Calculated results with some random noise added

At the approximate HSE06 level, a defect pair of substitutional lanthanum on the hafnium site and substitutional nitrogen on the oxygen site in monoclinic hafnium oxide (space group P2_1/c) (remark: La_Hf–N_O(0) has rearranged away from the named sites; the host may rearrange around La_Hf–N_O(0)) shows a transition level (2−/0) above E_v of 2.36 eV. At the approximate HSE06 level, a defect pair of substitutional gallium on the hafnium site and substitutional nitrogen on the oxygen site in HZO (space group Pc) (chemically ordered alloy) shows a transition level (2−/+) above E_v of 2.62 eV. According to approximate HSE06, Mg on Sc's site next to a vacancy of O in cubic Sc2O3 (space group Ia-3) has a donor level (0/+) above E_v of 4.15 eV. According to approximate r2SCAN, Pt migration by the interstitial mechanism in SiO2 (space group P3221) (α-quartz, charge +2) has a migration barrier height along [0 0 1] of 0.97 eV. According to approximate HSE06, N on C's site next to a vacancy of C in 3C-SiC (space group F-43m) has an acceptor level (−/0) above E_v of 2.45 eV. According to approximate HSE06, a defect pair of substitutional indium and oxygen at an interstitial site in c-silicon has a complex binding energy (energy released on pairing) for neutral pair from neutral constituents of 0.14 eV. At the approximate HSE06 level, a defect pair of substitutional nitrogen on the phosphorus site and substitutional nitrogen on the phosphorus site in zincblende indium phosphide shows a complex binding energy (energy released on pairing) for Fermi level at the valence band maximum of -0.26 eV. At the approximate HSE06 level, diffusion of interstitial phosphorus in germanium dioxide (space group P4_2/mnm) (rutile, +3 charge state) shows a migration barrier for 3D percolation of 2.91 eV.